Machine-learning estimates, not calculations

According to ML-estimated r²SCAN+rVV10, a film of YSi(111) on Nb3B2(100) has a work of separation of 2.89 J m-2. At the ML-estimated r²SCAN+rVV10 level, a film of PrPt2(111) on BaNiO3(10-10) (remark: this method failed a lab check: work of separation) shows a work of separation of 3.4 J m-2.